Please note that all values here are machine-learned estimates of the indicated method's results, not actual calculations or measurements. Some random noise has been added.

Note on the bismuth(0001)/fluorite-type cobalt disilicide (111) boundary decorated with an amount of titanium equivalent to 0.86 ML (remark: this method has passed no lab check, and failed one on pairs that react): relaxed work of separation (cost per unit area of detaching the film, with the impurity on the more favourable face) with ML-r2SCAN+rVV10 is 1.85 J m⁻².
For molybdenum(110) on A-type sesquioxide-type lanthanum oxide (0001) with oxygen at a dose of 1.3e15 cm^-2 between them (remark: not checked against measurements), ML-r²SCAN gives the relaxed interfacial work of separation as 1.1 J m⁻².
The entry for gold(001) in contact with scheelite-type calcium molybdate (001) across an interface containing boron at 1.08 monolayer coverage (remark: this method failed a lab check: a work of adhesion's change between two substrates) records the ML-r2SCAN+rVV10 relaxed film-substrate work of separation as 0.8 J m⁻².
Within the ML-r²SCAN approximation, the relaxed adhesion energy (work per area to split the interface, minimized over which surface keeps the impurity) for the titanium aluminide (101)/Pd-terminated delafossite-type PdCoO2(0001) interface after the addition of a sheet density of 2.9e14 oxygen atoms per cm² (remark: not checked against measurements) takes the value about 4.3 J m⁻².
Method: ML-r2SCAN+rVV10; property: work of separation; structure: the tungsten(110)/CuAl2-type ditantalum boride (101) boundary decorated with 8.0 oxygen atoms per square nanometre (remark: this method has passed no lab check, and failed one on pairs that react); value: 2.4 J m⁻².
Based on ML-r²SCAN, the relaxed adhesion energy (work per area to split the interface, minimized over which surface keeps the impurity) for Al-terminated aluminium diboride-type aluminum diboride (0001) coated with indium(101), with fluorine at 8.6 atoms per nm² at the boundary (remark: not checked against measurements) is estimated at 0.6 J m⁻².
Entry for the nickel(111)/matlockite-type lanthanum oxybromide (001) boundary decorated with 4.7e14 atoms/cm² of chromium (remark: this method failed a lab check: a work of adhesion's change between two substrates): ML-r2SCAN+rVV10 interfacial work of separation (both surfaces relaxed, impurity retained by the one that binds it more strongly) = about 0.33 J m⁻².
ML-r²SCAN puts the work of separation for fluorite-type cobalt disilicide (110) covered first with hydrogen impurities at 1.0e15 cm⁻² and then with antimony(0001) (remark: not checked against measurements) at 0.17 J m⁻².
ML-r2SCAN+rVV10 puts the relaxed work of separation (cost per unit area of detaching the film, with the impurity on the more favourable face) for the silver(001)/wurtzite-type zinc oxide (10-10) interface after the addition of magnesium at an areal density of 7.0 nm^-2 (remark: this method failed a lab check: a work of adhesion's change between two substrates) at 2.4 J m⁻².
Density functional theory with ML-r²SCAN puts the relaxed adhesion energy (work per area to split the interface, minimized over which surface keeps the impurity) for nickel monoaluminide (110) on molybdenum disilicide-type tungsten disilicide (001) with 3.6e14 fluorine atoms per square centimetre between them (remark: not checked against measurements) at 1.20 J m⁻².
ML-r2SCAN+rVV10 predicts the relaxed interfacial work of separation for a film of gold(001) on bixbyite-type scandium oxide (110) with 5.9e14 atoms/cm² of sulfur at the interface (remark: this method failed a lab check: a work of adhesion's change between two substrates) to be 0.6 J m⁻².
